Estimated by a model fitted to DFT

| Crystal | Functional | Remark | Interfacial work of separation [J/m²] |
|---|---|---|---|
| Al-ended Ti₂AlN(0001) (211 MAX structure)/W(110) interface | estimated r2SCAN+rVV10 | this method has passed no lab check, and failed one on pairs that react | 4.8 |
| Yb(100)/Nd(0001) | estimated r2SCAN+rVV10 | - | 1.5 |